Sn2Sc7NaB8N2 (space group P-6m2), (10-11) facet by ML-r2SCAN → E_surf 1.6 J m⁻²
RuCd7Hg16Mg8O32 (space group I-42m), (001) facet by ML-r2SCAN → E_surf 0.5 J m⁻²
PbLa5Ti4 (space group I4/m), (130) surface by ML-r2SCAN+rVV10 → E_surf 1.0 J m⁻²
AlZn3 (space group C2/m), (001) facet by ML-r2SCAN → E_surf 0.6 J m⁻²
PdY2Ge (space group P21/m), (20-1) facet by ML-r2SCAN → E_surf 1.1 J m⁻²
ordered Cs0.5Rb0.5ZrAgSe3 (space group Cmcm), (130) facet by ML-r2SCAN → E_surf 0.3 J m⁻²
TiFe2As5Ru (space group Cmmm), (110) facet by ML-r2SCAN → E_surf 1.0 J m⁻²
V3Ge5As (space group C2), (131) facet by ML-r2SCAN+rVV10 → E_surf 1.5 J m⁻²
Cu9CaSi2 (space group I41/amd), (110) facet by ML-r2SCAN → E_surf 1.4 J m⁻²
indium orthotantalate (space group Pna21), (011) facet by ML-r2SCAN+U+rVV10 → E_surf 1.6 J m⁻²
RhBaN (space group P42/mmc), (101) facet by ML-r2SCAN → E_surf 1.0 J m⁻²
CoGdSi3 (space group I4mm), (104) facet by ML-r2SCAN → E_surf 1.5 J m⁻²